Machine-learning estimates, not calculations

monoclinic InTaO<sub>4</sub>(110)/SiO<sub>2</sub>(001) [P4<sub>1</sub>2<sub>1</sub>2] by ML-estimated r2SCAN+rVV10 => W<sub>sep</sub> 2.2 J/m²